We used a machine-learned model to estimate what the named method would give for every value below; these are not calculations or measurements. Some random noise has been added.

Question: For SiGe with a single O atom replacing Ge sitting right next to Au occupying one Si site, what is the neutral-pair binding energy in estimated HSE06? Answer: about 1.9 eV.
For a defect pair in Ge with La at a site normally held by Ge next to one Mo atom in an interstitial position, we find the estimated HSE06 pair dissociation energy (energy needed to split the neutral pair into isolated neutral defects) to be about 2.1 eV.
For a vacant site bordered by two S and one Ga in substitutional positions in Si, the total association energy (energy released when the vacancy and all dopants come together, all species neutral) expected from estimated HSE06 is 6.7 eV.
Note on the F-on-O substitution immediately neighbouring substitutional Co on the Sc site in bixbyite Sc2O3: binding energy (cost of moving the two defects far apart, all species neutral) with estimated HSE06 is 0.94 eV.
Going by estimated r2SCAN, the best-site segregation energy for As on the Si sublattice where TiGe2 meets SiGe(001) (remark: an idealized interface) should be -0.8 eV.
If you need the defect-pair binding energy (all species neutral, positive for attraction) for a single N atom replacing O and Te occupying one O site on neighbouring sites in anatase TiO2, estimated HSE06 gives 1.2 eV.
What does estimated HSE06 give for the defect-pair binding energy (all species neutral, positive for attraction) of the Be_Ge substitutional defect next to substitutional Sr on the Ge site in germanium? 1.7 eV.
Within estimated HSE06, the pair binding energy (energy of the isolated neutral defects minus that of the neutral pair) for one Ru atom in an interstitial position and Ni at a site normally held by Si on neighbouring sites in SiGe comes to 1.6 eV.
Estimated HSE06 puts the pair binding energy (energy of the isolated neutral defects minus that of the neutral pair) for La occupying one Ge site and a substitutional C atom on neighbouring sites in Ge at 1.5 eV.
Method: estimated r2SCAN+rVV10; property: work of separation; structure: the interface between Rh(111) and rock salt-type MgO(110) containing H impurities at 7.2e14 cm⁻² (remark: this method failed a lab check: a work of adhesion's change between two substrates); value: about 1.8 J/m².
